| Compound | Space group | Case | Theory | Remark | Result |
|---|---|---|---|---|---|
| W₃N in contact with a-HfO₂, with 2 interfacial O atoms per nm² | - | - | ML-r2SCAN | a learned potential made the glass | unrelaxed W_sep 3.10 J m⁻² |
| ScSb (100)/Rb₂ZnCl₄ (001) interface | - | - | ML-r2SCAN+rVV10 | this method failed a lab check | work of separation W_sep 0.32 J m⁻² |
| Ca₄Pd₂Au₅ | No. 10 | - | ML-r2SCAN | - | shear elastic modulus 23.8 GPa |
| BaAcGaTiO₆ | No. 216 | - | ML-HSE06 | - | optical permittivity ε_opt 4.67 |
| KNiNp₂S₄ | No. 63 | - | ML-r2SCAN | - | formation enthalpy -1.70 eV atom⁻¹ |
| a-Zr₈₄La₁₆ (at.%) | - | - | ML-r2SCAN | a learned potential made the glass | mass per unit volume 6.47 g/cm^3 |
| C₁₅H₁₃N₃O₃ | No. 2 | - | ML-HSE06 | - | estimated band gap 3.04 eV |
| AgCuSe | C2/m | (111) surface | ML-r2SCAN | - | valence band maximum below the vacuum level 4.89 eV |
| BaAgAs | No. 194 | (101̄1)-oriented surface | ML-r2SCAN | - | surface energy per unit area 0.70 J m⁻² |
| Nb (110) bonded to Al-terminated Ti₂AlN (0001) (211 MAX structure) | - | - | ML-r2SCAN+rVV10 | this method failed a lab check | work of separation W_sep 3.88 J m⁻² |
| Ti₁₅Si₃₈Ru₄ | No. 36 | neutral V_Ti defect, Ti-rich chemical potentials | ML-r2SCAN | - | energy of formation 2.62 eV |
| ZnTiO3 | R3c | Cu on Zn's site | an ML model of the study of a defect (r2SCAN, against HSE06's band edges) | further charges may be stable | defect formation energy (DFE) with EF at the center of the band gap, under defect-favoring growth conditions 0.32 eV |
| melt-quenched amorphous Hf₂₀As₅₂Se₂₈ (at.%) | - | - | ML-r2SCAN with HSE06's shift | a learned potential made the glass; this method failed a lab check | estimated band gap energy by the Tauc method 1.50 eV |
| NiSi in contact with AlAs (001) | - | - | ML-r2SCAN | - | energy per unit interface area 1.46 J m⁻² |
| Fm-3m MnSe(100) on Fm-3m Co2FeAl(100) | - | - | ML-r2SCAN+rVV10 | this method failed a lab check | work of separation W_sep 2.72 J m⁻² |
| melt-quenched amorphous As₂₀Sb₁₄Se₆₆ (at.%) | - | - | ML-r2SCAN+rVV10 | a learned potential made the glass | mass per unit volume 4.70 g/cm^3 |
| melt-quenched amorphous Fe₅₉Si₁₅B₂₆ (at.%) | - | - | ML-r2SCAN | a learned potential made the glass | mass per unit volume 6.63 g/cm^3 |
| BiBr3·6H2O | P2/c | - | ML-r2SCAN+rVV10 | - | hole effective mass mh* 3.4 m₀ |
| Cr₂Cd₃Hg₃Te₆Se₆ | No. 148 | - | ML-r2SCAN+rVV10 | - | incompressibility 37.8 GPa |
| NaScS₂ | No. 164 | - | ML-r2SCAN | - | hole effective mass mh* 0.79 m₀ |
| Mg₃TaO₅ | No. 1 | Mg_O defect | ML-r2SCAN with HSE06 band edges | further charges may be stable | (-1/0) defect level above the top of the valence band 1.20 eV |
| Hf (0001) bonded to SiC (101̄0) (4H structure) | - | - | ML-r2SCAN+rVV10 with HSE06 band edges | - | n-SBH 1.41 eV |
| Au3Zn2Si3P6 | I-43m | (110) surface | ML-r2SCAN | - | surface energy per unit area 0.86 J m⁻² |
| Pnma GeS(001) on F-43m ZnSe(110) | - | - | ML-r2SCAN+rVV10 with HSE06 band edges | - | Ev(GeS) - Ev(ZnSe) 0.65 eV |
| I4/m Ti5Se4(100) on Fm-3m NiSi2(110) | - | - | ML-r2SCAN+rVV10 | this method failed a lab check | work of separation W_sep 0.90 J m⁻² |
| C₅H₁₄AsF₃O₂P₂ | No. 2 | - | ML-HSE06 | - | estimated band gap 6.54 eV |
| SnSb₄Se₈ | No. 9 | Sn/Sb site exchange, charge: 0 | ML-r2SCAN+rVV10 | - | formation energy of a pair of neighbouring anti-site defects 0.21 eV |
| amorphous Hf64Al33Ti3 oxide | - | - | ML-r2SCAN+rVV10 | a learned potential made the glass | tensile modulus 153 GPa |
| Zr11Fe25IrAu3 | P-1 | - | ML-r2SCAN | - | incompressibility 145 GPa |
| K₄SiSe₄ | No. 137 | - | ML-r2SCAN and r2SCAN+rVV10 | - | ε(0) 6.48 |
| CaScAlTiSe6 | C2 | at 300 K | ML-r2SCAN | - | κL (isotopically pure) 1.79 W m-1 K-1 |
| Lu₃Pd₄ | No. 148 | (145̄0)-oriented surface | ML-r2SCAN+rVV10 | - | surface energy per unit area 1.58 J m⁻² |